Machine-learning estimates, not calculations

RuO2(101)/In(001) interface by ML-r2SCAN+rVV10 => ideal work of separation (W_sep) 1.94 J/m²